Surrogate-model predictions for known or invented materials (not first-principles results)

Compound; Symmetry; Functional; Fermi-level spin polarization magnitude [%]
Ba2CuO2(SrO3); I-42m; ML-DFT-r2SCAN; 59.9